Surrogate-model predictions

estimated HSE06 predicts that the Sn_Hf-Mn_i pair in HfO2 (Pca21) has a binding energy (positive if they attract) (Sn_Hf(-2) + Mn_i(-3) → Sn_Hf–Mn_i(-5)) of -0.06 eV.
ML-HSE06 predicts that F on C's site next to N on Si's site in 4H-SiC has a fixed-charge binding energy for F_C(0) + N_Si(-1) → F_C–N_Si(-1) of 3.17 eV.